{"compound": "BrCdF6P", "space_group": "Aea2, orthorhombic", "method": "ML-r²SCAN+rVV10", "electron effective mass [m_e]": 0.58}
{"compound": "β-(InxGa1−x)2O3 (x = 0.125)/β-(AlxGa1−x)2O3 (x = 0.75) interface, strained to β-Ga2O3 (010)", "method": "an ML model of a dielectric-dependent hybrid + spin-orbit coupling", "remark": "this method failed a lab check", "hole barrier from the first layer into the second [eV]": 0.09}